Estimates, from a fitted model

# ML-estimated volume per atom [Å³]; ML-estimated characteristic Debye temperature [kelvin]
LuCdRh4 | 16.6, 273
C4Br4O | 21, 147
NaMnC3S3O | 20, 235
Na3Cu20Te13 | 21, 183
KNbBr6 | 33, 122
MnH8C5SOCl3 | 13.2, 235
KReSi2O7 | 13.6, 408
AgHgSeBr | 28, 108
YbLiNdBiS5 | 22, 241
MnH5C6O2F7 | 11.3, 259
Ba2AlNi2F7 | 14.4, 346
Ba3H6Ga2As6O18 | 13.8, 296
AlGa2Sb2 | 26, 259
Tm2Al [P6/mmm, hexagonal] | 25, 242
Tb8CoB2H3Br4O3 | 18.3, 265
Fe2As2H2PbS10 [C2/m, monoclinic] | 21, 227
CuMn7O12 | 10.3, 504
PrTb | 33, 154
Ba2Cd0.1Zn0.9Se3 | 30, 205
LuPt5 | 17.3, 261
Se2Hf2N3 | 16.5, 289
CsAgSe | 33, 142
C3H5IrO3F4 | 11.4, 210
K2Rb2HfS4 | 33, 167